Estimates for ideal, clean interfaces

According to ML-predicted r2SCAN+rVV10, the cubic LaSn₃(111)/cubic Pb(111) interface has a work of separation of 1.08 J/m2. According to ML-predicted r2SCAN+rVV10, the orthorhombic HfTe₅(010)/hexagonal LiPd(101̄1) interface has a work of separation of 1.31 J/m2.